Predictions of a model fitted to DFT (not calculations)

[ML-DFT (r2SCAN)] Cu7Zr16N16Se12 (space group R3m), (31-42) surface: E_vac − EF = 4.55 eV
[ML-DFT (r2SCAN)] amorphous 64.7HfO₂–15.6Al₂O₃–19.7MgO (mol%) (remark: a learned potential made the glass): ε(0) = 15.3
[ML-r2SCAN+rVV10] CuP2S4 (space group P4332): bulk elastic modulus = 26.7 GPa
[ML-hybrid DFT (HSE06)] amorphous As₁₄Se₈₆ (remark: a learned potential made the glass): estimated Eg (without band tails) = 2.17 eV
[ML-DFT (r2SCAN)] Nd₃O₄I (space group No. 123): hole effective mass = 1.37 m_e
[ML-r2SCAN with HSE06 band edges] MgCdSe₂ (space group No. 122), selenium vacancy (V_Se) (remark: further charges may be stable): ε(+/0) − Ev = 1.36 eV
[ML-DFT (r2SCAN)] Ir alloyed with H (T = 600 K): intergranular segregation free energy = -0.57 eV
[ML-r2SCAN+rVV10] amorphous 69.5Ta₂O₅–20.3MgO–10.2SiO₂ (mol%) (remark: a learned potential made the glass): ΔEf = -3.03 eV per atom
[ML-DFT (r2SCAN)] Hf15Zr12Zn2In (space group Pmm2): bulk elastic modulus = 104 GPa
[ML-DFT (r2SCAN)] amorphous Al80N15Si5 (remark: a learned potential made the glass): ΔEf = -0.21 eV per atom
[ML-DFT (r2SCAN)] BaNi₂Bi₂ (space group No. 139), (001) facet: surface energy σ = 0.59 J m⁻²
[ML-DFT (r2SCAN)] Gd₄Zr₅Al₁₅Ge₆ (space group No. 82): shear modulus = 70 GPa
[ML-DFT (r2SCAN)] ZrTeCu (space group P4/nmm), (102) surface: E_vac − EF = 3.94 eV
[ML-HSEsol] DyO (space group No. 139) (remark: 4f levels left out): estimated band-gap energy = 0.00 eV
[ML-DFT (r2SCAN)] BaIr₃Ga₂ (space group No. 191): ħω_p = 5.22 eV
[ML-r2SCAN+rVV10] monolayer GaS on Cu(111): unrelaxed W_sep = 0.61 J m⁻²
[ML-r2SCAN+U, with HSE06's ε∞] Cu₃TaO₄ (space group No. 131): low-frequency dielectric constant = 10.9
[ML-DFT (r2SCAN)] Y2Au2Ga3 (space group C2/m): ρ(300 K) = 33.2 μΩ cm
[ML-DFT (r2SCAN)] Os2Co2Si (space group I4mm): shear modulus = 142 GPa
[ML-r2SCAN with HSE06 band edges] CaP₈ (space group No. 2), carbon-on-phosphorus substitution (C_P), in the growth that favours it most (remark: further charges may be stable): defect formation energy at mid-gap = 1.65 eV
[ML-DFT (r2SCAN)] PbCdTeO6 (space group C2/m), Pb and Cd on each other's sites, charge: 0: E_f (close antisite pair) = 0.90 eV
[ML-DFT (r2SCAN)] amorphous Si₅₈Ni₄₂ (remark: a learned potential made the glass): mass density = 5.37 g/cc
[ML-DFT (r2SCAN)] amorphous Fe42Nb31Ta27 oxide (remark: a learned potential made the glass): ε(0) = 19.0
[ML-DFT (r2SCAN)] Ca₂PaP₃ (space group No. 12): bulk elastic modulus = 72 GPa
[ML-DFT (r2SCAN)] AgBSe₂O₈ (space group No. 130) (remark: without LO-TO splitting): maximum zone-center phonon frequency (no LO-TO splitting) = 1102 cm⁻¹
[ML-r2SCAN, quasi-harmonic to first order] Sr₃La₄In₃N₃O₂ (space group No. 8): mean linear thermal expansion coefficient at room temperature from r2SCAN = 12.0 10⁻⁶/K
[ML-hybrid DFT (HSE06)] C₁₀H₁₆BrCuN₄S₂ (space group No. 15), bromine vacancy (V_Br) (remark: further charges may be stable): ε(0/-) − Ev = 3.37 eV
[ML-r2SCAN+rVV10] Mg(OH)₂ homobilayer (remark: this method failed a lab check): work of separation = 0.553 J m⁻²
[ML-DFT (PBEsol)] BaGe₇As₁₀ (space group No. 7): ε_inf = 15.4
[ML-B3LYP] AlGaSbAs (space group No. 4): low-frequency dielectric constant = 12.2
[ML-r2SCAN with hybrid band edges] 4H-SiC–amorphous Al₀.₉Sr₀.₁O₁.₄₅ interface (remark: a learned potential made the glass; this method failed a lab check): conduction-band offset ΔEc (insulator minus the semiconductor) = 0.90 eV
[an ML model of the study of adsorption in HSE06+D4 (starting from r2SCAN's structures)] kirschsteinite (CaFeSiO₄), (101) facet: ΔE_ads(CO) at the HSE06-D4 level = -0.83 eV